Calculated results with some random noise added

crystal & symmetry & system & theory & remark & result \\
\hline
zincblende boron nitride & - & sulfur–vacancy pair moving on the nitrogen sublattice, charge state +2 & approximate HSE06 & - & E$_{mig}$ for 3D diffusion 6.88 eV \\
θ-aluminium oxide & - & migration of the gold interstitial, charge state +1 & approximate r2SCAN & - & energy barrier for migration along [0 1 0] 0.5 eV \\
diamond-cubic carbon & - & arsenic–vacancy pair moving on the carbon sublattice, charge state -1 & approximate HSE06 & r2SCAN's barrier changed by -0.77 eV from the smaller supercell to the larger, so it may not be converged in the cell's size & E$_{mig}$ for 3D diffusion 9.16 eV \\
zircon-type hafnium(IV) silicate & - & migration of the titanium interstitial, charge state +4 & approximate HSE06 & r2SCAN's barrier changed by +0.55 eV from the smaller supercell to the larger, so it may not be converged in the cell's size & energy barrier for migration along [0 0 1] 1.34 eV \\
bixbyite indium sesquioxide & - & boron–vacancy pair moving on the indium sublattice, charge state -3 & approximate r2SCAN & - & E$_{mig}$ for 3D diffusion 2.12 eV \\
orthorhombic nickel monosilicide & - & magnesium–vacancy pair moving on the nickel sublattice & approximate r2SCAN & 2 of the search's elastic bands or relaxations gave no result, which could hide a lower path & energy barrier for migration along [0 1 0] 3.05 eV \\
zincblende gallium monoarsenide & - & migration of the platinum interstitial, charge state 0 & approximate r2SCAN & - & E$_{mig}$ for 3D diffusion 0.69 eV \\
SnO2 & P42/mnm & Co migration by the interstitial mechanism, rutile, charge +2, unpaired electrons: 3 & approximate r2SCAN & - & energy barrier for migration along [0 0 1] 0.21 eV \\
orthorhombic yttrium(III) fluoride & - & migration of the gold interstitial, charge state -1 & approximate r2SCAN & - & E$_{mig}$ for 3D diffusion 1.27 eV \\
GaP & F-43m & Br migration by the interstitial mechanism, zinc-blende, charge +1 & approximate HSE06 & - & E$_{mig}$ for 3D diffusion 1.23 eV \\
hexagonal lanthanum(III) oxide & - & migration of the nitrogen interstitial, charge state -3 & approximate r2SCAN & - & energy barrier for migration within the (0 0 1) plane 1.11 eV \\
bulk 2H-tungsten(IV) sulfide & - & migration of the titanium interstitial, charge state +1, unpaired electrons: 3 & approximate r2SCAN & - & energy barrier for migration within the (0 0 1) plane 1.37 eV \\
α-quartz germanium oxide & - & sulfur–vacancy pair moving on the oxygen sublattice, charge state +2 & approximate r2SCAN & - & energy barrier for migration along [0 0 1] 3.02 eV \\
ordered zincblende In$_{0.5}$Ga$_{0.5}$As & - & migration of the bromine interstitial, charge state +1 & approximate r2SCAN & - & energy barrier for migration within the (0 0 1) plane 1.63 eV \\
monoclinic hafnium dioxide & - & carbon–vacancy pair moving on the oxygen sublattice, charge state 0 & approximate r2SCAN & - & energy barrier for migration along [0 1 0] 2.91 eV \\
4H-carborundum & - & selenium–vacancy pair moving on the silicon sublattice, charge state +1, unpaired electrons: 1 & approximate HSE06 & - & energy barrier for migration within the (0 0 1) plane 7.04 eV \\
rhombohedral yttrium oxide fluoride & - & migration of the ruthenium interstitial, charge state +2 & approximate r2SCAN & r2SCAN's barrier changed by +0.42 eV from the smaller supercell to the larger, so it may not be converged in the cell's size; In r2SCAN the search met a form with two or more host atoms on other elements' sites, 3.0 eV under the path's top; If the spin changes on the way, to 2 unpaired electrons, the barrier in r2SCAN could be as low as 4.18 eV; If the spin changes on the way, to 2 unpaired electrons, the barrier in HSE06 could be as low as 4.18 eV & energy barrier for migration within the (0 0 1) plane 5.82 eV \\
rutile titanium(IV) oxide & - & migration of the chromium interstitial, charge state +3, unpaired electrons: 3 & approximate r2SCAN & By the program's test, r2SCAN's top is a crossing of two electronic states, and not a smooth saddle & energy barrier for migration along [0 0 1] 1.79 eV \\
garnet Y$_{3}$Al$_{5}$O$_{12}$ & - & migration of the nickel interstitial, charge state 0 & approximate HSE06 & - & E$_{mig}$ for 3D diffusion 0.69 eV \\
tetragonal tin(II) oxide & - & migration of the vanadium interstitial, charge state +3 & approximate r2SCAN & The search reached its limit of time before it had tried every likely hop, so a lower path is likelier than usual; r2SCAN's barrier changed by +0.93 eV from the smaller supercell to the larger, so it may not be converged in the cell's size; The lowest form's or the saddle's largest moves, in the smaller cell and then in HSE06, add up to over 0.8 Å, so HSE06's value is less sure & energy barrier for migration within the (0 0 1) plane 1.7 eV \\
bcc columbium & - & ruthenium–vacancy pair moving on the niobium sublattice & approximate r2SCAN & - & E$_{mig}$ for 3D diffusion 1.7 eV \\
Ti & P63/mmc & Cu migration by the vacancy mechanism, hcp, on Ti's site, paired with a vacancy of Ti & approximate r2SCAN & - & energy barrier for migration within the (0 0 1) plane 1.07 eV \\
α-quartz silicon(IV) oxide & - & migration of the platinum interstitial, charge state 0 & approximate r2SCAN & - & energy barrier for migration along [0 0 1] 0.67 eV \\
fluorite-type calcium difluoride & - & migration of the gallium interstitial, charge state +3 & approximate r2SCAN & r2SCAN's barrier changed by -0.60 eV from the smaller supercell to the larger, so it may not be converged in the cell's size & E$_{mig}$ for 3D diffusion 1.56 eV \\